## interface of Pb0.5Ba0.5HfO3 with Pb0.5Sr0.5HfO3 on a (001) K0.5Ag0.5SbO3 substrate
an ML model of a dielectric-dependent hybrid + spin-orbit coupling results
remark: this method failed a lab check
valence band offset E_v(Ba0.5Pb0.5HfO3) − E_v(Sr0.5Pb0.5HfO3): -0.20 eV

## NiTiNbO6 (space group P21/c, monoclinic)
ML-r²SCAN+U+rVV10 results
predicted bandgap energy: 0.60 eV

## interface of Al0.375Ga0.625As0.4375Sb0.5625 with AlP on a (001) GaSb substrate
ML-HSE06 + spin-orbit coupling results
remark: this method failed a lab check
conduction band offset E_c(AlP) − E_c(Al0.375Ga0.625As0.4375Sb0.5625): -0.44 eV

## InAlTe (space group P4/nmm, tetragonal)
ML-r²SCAN+rVV10 results
E_f: -0.16 eV per atom

## Zn26GeS27 (space group F-43m, cubic)
ML-r²SCAN results
remark: without LO-TO splitting
highest optical phonon frequency at Γ: 338 cm⁻¹

## Ba2Cu2Hf (space group R-3m)
ML-r²SCAN+rVV10 results
plasma frequency: 2.84 eV

## Zr2Mn2In (space group Cmmm, orthorhombic)
ML-r²SCAN results
predicted bandgap energy: 0.00 eV

## H-terminated diamond(110) covered by La2Ni3
ML-r²SCAN with HSE06 band edges results
remark: this method failed a lab check
E_c − E_F at the interface: 3.64 eV

## Pa2P3F (space group C2/m, monoclinic)
ML-r²SCAN results
hole mass: 1.57 m0

## amorphous 36.1Y2O3·57.1SiO2·6.8MgO
ML-r²SCAN results
remark: a learned potential made the glass
E_form: -3.41 eV per atom

## BP3O6 (space group P-1, triclinic)
ML-HSE results
predicted bandgap energy: 5.09 eV

## BaSrTi2O6(110) [I4mm] [perovskite (100)] on a Si3N4(10-10) [P31c] substrate
ML-r²SCAN+rVV10 results
remark: this method failed a lab check
interfacial work of separation: 2.50 J m-2

## NbN(100) [Fm-3m]/NaBr(100) [Fm-3m]
ML-r²SCAN+rVV10 with HSE06 band edges results
remark: this method failed a lab check
E_c − E_F at the interface: 0.99 eV

## CaGaBi3 (space group I4mm, tetragonal), (100)-oriented surface
ML-r²SCAN results
oxygen adsorption energy calculated with the r²SCAN functional: -0.54 eV

## amorphous Y0.69Ga0.31O0.879N0.414
ML-r²SCAN with HSE06's shift results
remark: a learned potential made the glass; this method failed a lab check
predicted E_g (Tauc): 3.38 eV

## Zr5NbC5 (space group C2/m, monoclinic)
ML-r²SCAN results
shear modulus: 148 GPa